{"formula": "Sc2Ta2Ir3Pt", "sg": "P-62m", "xc": "ML-DFT (r2SCAN)", "shear modulus [GPa]": 80}
{"formula": "(151)-oriented Fe5La surface", "sg": "Cmmm", "xc": "ML-r2SCAN+rVV10", "E_surf [J/m2]": 1.72}